* C₉H₁₀ClIrO₃S (space group P1̄): ML-r2SCAN+rVV10 electron effective mass 5.2 m₀
* ThSe(100) (Fm3̄m) on a LiNbO₂(0001) (P6₃/mmc) substrate: ML-r2SCAN+rVV10 (remark: this method failed a lab check) ideal work of separation 0.59 J/m²
* melt-quenched amorphous Ga–Sb–Te–Se (8 at.% Ga, 19 at.% Sb, 36 at.% Te and 37 at.% Se): ML-HSE06 (remark: a learned potential made the glass) estimated E_g (without band tails) 1.37 eV
* LaAlO₃(0001) (R3̄c) covered by NbPd₃(112) (I4/mmm): ML-r2SCAN+rVV10 with HSE06 band edges (remark: this method failed a lab check) electron Schottky barrier 1.20 eV